Output of a DFT surrogate:

At the ML-r²SCAN+rVV10 level, non-crystalline Pb₄₀.₇Te₄.₃La₂.₄O₅₂.₇ (remark: a learned potential made the glass) shows a ΔE_form of -1.35 eV atom⁻¹.
According to ML-r2SCAN meta-GGA, Ba₅LaAu₄ [C2/m] has a formation enthalpy of -0.63 eV atom⁻¹.
According to ML-r²SCAN+U, α-CaCr₂O₄ (remark: without LO-TO splitting) has a highest-frequency Γ mode without LO–TO splitting of 663 cm⁻¹.
According to ML-r2SCAN meta-GGA, half-Heusler ThNiSn has an electron band mass of 0.41 mₑ.
At the ML-r²SCAN+rVV10 with HSE06 band edges level, an orthorhombic V₂B₃(111)/cubic RbHgF₃(110) Schottky contact, lattice match 2 (remark: this method failed a lab check) shows an electron injection barrier of 0.12 eV.
According to ML-r2SCAN meta-GGA, C24H26O6S2 [P-1] has a bulk modulus K of 11.0 GPa.
At the ML-r2SCAN meta-GGA level, a (111) slab of TaMo₃ [P4/nmm] shows a γ_surf of 3.28 J m⁻².
According to ML-r²SCAN+rVV10 with HSE06 band edges, the C(As) defect in Ba₂Sr₃As₄ [P2₁/c] (under the most favorable growth conditions for the defect) (remark: further charges may be stable) has a defect formation energy at mid-gap of 3.43 eV.
According to ML-r²SCAN+rVV10, a tetragonal iron platinum (001)/cubic lead selenide (100) stack, lattice match 2 (remark: this method failed a lab check) has an interface separation energy of 1.91 J m⁻².
At the ML-r²SCAN+rVV10 with HSE06 band edges level, a cubic calcium(100)/cubic gallium antimonide (100) Schottky contact (remark: this method failed a lab check) shows an electron injection barrier of 0.26 eV.
According to ML-r2SCAN meta-GGA, Hf₃Ir/a-ZrO₂ (remark: a learned potential made the glass; this method failed a lab check) has an effective gate work function φm,eff of 3.65 eV.
According to ML-r²SCAN+U, the interchange of one Na atom and one Ta atom in Na₅TaO₅ [P3̄c1] (charge: 0) has a ΔE for site exchange of a nearby atom pair of 2.59 eV.
According to ML-r²SCAN+rVV10 with HSE06 band edges, 1L lead iodide in contact with zirconium(101̄0) (remark: this method failed a lab check) has an electron injection barrier of 1.09 eV.
According to ML-r2SCAN meta-GGA, the neutral V(Mo) defect in Nb₁₆Mo₁₅Ru [Immm] (Mo-rich growth conditions) has a defect formation enthalpy ΔHf of 3.16 eV.
At the ML-r²SCAN+rVV10 level, the titanium aluminide (101)–aluminum nitride (101̄0) interface (remark: this method failed a lab check) shows a work of interfacial separation per unit area of 2.56 J m⁻².
At the ML-r2SCAN meta-GGA level, thallium in nickel at 850 K shows a free energy of grain boundary segregation of -0.96 eV.
According to ML-r2SCAN meta-GGA, AgPd₂S₄ [Fd3̄m] has a bulk modulus K of 96 GPa.
According to ML-r2SCAN meta-GGA, the (114) surface of Sc3RuC4 [Immm] has a γ_surf of 1.92 J m⁻².
At the ML-r2SCAN meta-GGA level, MoMgF4 [P21/c] (remark: without LO-TO splitting) shows a highest-frequency Γ mode without LO–TO splitting of 551 cm⁻¹.
According to ML-r2SCAN meta-GGA, ScPO4·H2O [P-1] has a hole effective mass of 5.9 mₑ.
According to ML-r2SCAN meta-GGA, PrSc₇As₂S₆ [I4̄2m] has a shear modulus μ of 60 GPa.
According to ML-r2SCAN meta-GGA, Nb2Fe3Co10Cu3 [C2/m] has a formation enthalpy of -0.01 eV atom⁻¹.
At the ML-r²SCAN+rVV10 level, amorphous In64Ga36 oxide (remark: a learned potential made the glass) shows a mass density of 6.36 g/cc.
According to ML-r2SCAN meta-GGA, HgSb2Se4 [C2/m] has an estimated band gap Eg of 0.85 eV.
According to ML-r2SCAN meta-GGA, a (001) slab of ZrAu₃ [Pmmn] has a γ_surf of 1.31 J m⁻².
According to ML-r2SCAN meta-GGA, ordered CuInSe₀.₅S₁.₅ [C2] (remark: without LO-TO splitting) has a highest-frequency Γ mode without LO–TO splitting of 312 cm⁻¹.
According to ML-r²SCAN+rVV10, Mo(AsO₄)₂ [P3̄m1] has a formation enthalpy of -1.46 eV atom⁻¹.
At the ML-r²SCAN+rVV10 with HSE06 band edges level, Fm-3m NbN(100) on P4/nmm BaHCl(001) (remark: this method failed a lab check) shows an electron injection barrier of 0.87 eV.
According to an ML model of a dielectric-dependent hybrid with spin–orbit coupling, the potassium niobate–lead hafnate heterointerface (substrate: CaZr₀.₇₅Ti₀.₂₅O₃(001)) (remark: this method failed a lab check) has a CBO (PbHfO₃ − KNbO₃) of 0.92 eV.
According to ML-r²SCAN+U, a (0001) slab of NaCrO₂ [R3̄m] (from the bulk band edges) has an ionization energy of 2.26 eV.
According to ML-r²SCAN+rVV10, non-crystalline Si–P–O–N (34.2 at.% Si, 1.8 at.% P, 46.1 at.% O and 17.9 at.% N) (remark: a learned potential made the glass) has a mass density of 2.50 g/cc.
According to ML-r²SCAN+rVV10, non-crystalline Al₁₇.₈Zr₁₄.₈Y₄.₄O₆₃ (remark: a learned potential made the glass) has a mass density of 4.50 g/cc.